crystal	symmetry	case	method	remark	result
DyAgSnS₄	Imma	-	ML-r2SCAN	-	ε∞ 7.45
ordered ZnSnAs₀.₅P₁.₅	C2	O_P center, at the allowed chemical potentials that minimize its formation energy	ML-r²SCAN with HSE06 band edges	further charges may be stable	defect formation enthalpy with the Fermi energy at midgap 1.87 eV